strontium zirconium telluride (SrZrTe3) (Pnma, #62) by ML-HSE06 hybrid DFT → estimated bandgap energy 0.3 eV
tin vanadium niobium selenide (Sn2VNbSe4) (P-6m2, #187) by ML-HSE06 hybrid DFT → estimated bandgap energy 0.0 eV